Machine-learning estimates, not calculations

V(100) covered by Ti$_2$C(111) by ML-estimated r2SCAN+rVV10 -> work of separation 4.83 J/m²
Co$_2$Si(001) covered by LaRh$_2$(111) by ML-estimated r2SCAN+rVV10 -> work of separation 3.13 J/m²
P63/mmc TaS2(0001) on Pnma Cr3C2(100) by ML-estimated r2SCAN+rVV10 -> work of separation 2.59 J/m²
CoO(100) covered by TaRuSb(100) by ML-estimated r2SCAN+rVV10 -> work of separation 1.63 J/m²
NbSi$_2$(10-10) covered by Ti$_2$Se(100) by ML-estimated r2SCAN+rVV10 -> work of separation 3.44 J/m²
NdPt$_2$(110) covered by Al(110) by ML-estimated r2SCAN+rVV10 -> work of separation 3.75 J/m²
Pm-3m Ti3InN(100) on Pmmn Cu3Sn(021) by ML-estimated r2SCAN+rVV10 -> work of separation 2.53 J/m²
Ce(001) on Si-ended La2SiO5(010) (X1 oxyorthosilicate structure) by ML-estimated r2SCAN+rVV10 (remark: this method failed a lab check: a work of adhesion's change between two substrates) -> work of separation 1.15 J/m²
ZrGe(001) covered by Co$_2$MnGa(110) by ML-estimated r2SCAN+rVV10 -> work of separation 2.95 J/m²
I4/mmm Na2HgO2(001) on P42/mnm Bi2MgO6(100) by ML-estimated r2SCAN+rVV10 -> work of separation 0.62 J/m²
SrAgP(10-10) covered by CoSn$_2$(101) by ML-estimated r2SCAN+rVV10 (remark: this method failed a lab check: work of separation) -> work of separation 0.92 J/m²
Sr$_3$P$_4$(100) covered by ScGe$_2$(010) by ML-estimated r2SCAN+rVV10 (remark: this method failed a lab check: work of separation) -> work of separation 1.37 J/m²
TlI(010) covered by Ba$_3$Nb$_2$O$_8$(0001) by ML-estimated r2SCAN+rVV10 -> work of separation 0.53 J/m²
RbN$_3$(100) covered by YVO$_4$(100) by ML-estimated r2SCAN+rVV10 -> work of separation 0.92 J/m²
MnPt(110) covered by PtGe$_2$(010) by ML-estimated r2SCAN+rVV10 -> work of separation 2.71 J/m²
TbZn(110) covered by Mo$_3$B$_2$(201) by ML-estimated r2SCAN+rVV10 -> work of separation 3.58 J/m²
Mo$_5$Si$_3$(100) covered by NbAs$_2$(001) by ML-estimated r2SCAN+rVV10 -> work of separation 3.86 J/m²
KDyS$_2$(0001) covered by TaRu(110) by ML-estimated r2SCAN+rVV10 (remark: this method failed a lab check: work of separation) -> work of separation 0.4 J/m²
ReB$_2$(10−10) (rhenium diboride type) with a Pd(111) overlayer by ML-estimated r2SCAN+rVV10 (remark: this method has passed no lab check, and failed one on pairs that react) -> work of separation 4.58 J/m²
LiF(100) covered by BaCu$_2$Se$_2$(100) by ML-estimated r2SCAN+rVV10 -> work of separation 0.41 J/m²
MgF$_2$(110) (rutile type) with a Zn(0001) overlayer by ML-estimated r2SCAN+rVV10 (remark: this method failed a lab check: a work of adhesion's change between two substrates) -> work of separation 0.34 J/m²
C2/m Hf2Te(100) on Fm-3m Cu(100) by ML-estimated r2SCAN+rVV10 -> work of separation 2.3 J/m²
K$_2$O(110) covered by Cu$_2$SnTe$_3$(121) by ML-estimated r2SCAN+rVV10 (remark: this method failed a lab check: work of separation) -> work of separation 1.15 J/m²
Pm-3n Nb3Te(100) on Fm-3m CaO(100) by ML-estimated r2SCAN+rVV10 (remark: this method failed a lab check: work of separation) -> work of separation 1.22 J/m²
Fm-3m RbF(100) on R-3m AgScO2(01-12) by ML-estimated r2SCAN+rVV10 -> work of separation 0.58 J/m²
SrZrN$_2$(10-14) covered by WSi$_2$(001) by ML-estimated r2SCAN+rVV10 (remark: this method failed a lab check: work of separation) -> work of separation 1.3 J/m²
Ca$_3$PN(110) covered by Nb$_3$S$_4$(10-10) by ML-estimated r2SCAN+rVV10 (remark: this method failed a lab check: work of separation) -> work of separation 2.09 J/m²
ScB$_2$(11-20) covered by PdCoO$_2$(01-12) by ML-estimated r2SCAN+rVV10 -> work of separation 3.09 J/m²
CaZnF$_4$(101) covered by B$_6$P(10-11) by ML-estimated r2SCAN+rVV10 -> work of separation 1.87 J/m²
P63/mmc CuAlO2(11-20) on P63/mmc MoS2(0001) by ML-estimated r2SCAN+rVV10 -> work of separation 0.46 J/m²
trigonal SiO$_2$(10-10) covered by BaPd(111) by ML-estimated r2SCAN+rVV10 (remark: this method failed a lab check: work of separation) -> work of separation 2.43 J/m²
GaTe(20-1) covered by Cu$_2$ZnSiTe$_4$(001) by ML-estimated r2SCAN+rVV10 -> work of separation 0.23 J/m²